Approximate values from a learned model for real and hypothetical materials (not first-principles results)

## Ta5As4/c-BN(001) contact
ML-r²SCAN with HSE06 band edges results
remark: this method failed a lab check
n-SBH: 3.27 eV

## YS/Cd2SeTe(110) contact
ML-r²SCAN with HSE06 band edges results
remark: this method failed a lab check
n-SBH: -0.15 eV

## HfPd3/Ga2AsSb(001) contact
ML-r²SCAN with HSE06 band edges results
remark: this method failed a lab check
n-SBH: 0.18 eV

## Pt2Ga3 on c-BN(110)
ML-r²SCAN with HSE06 band edges results
remark: this method failed a lab check
n-SBH: 2.46 eV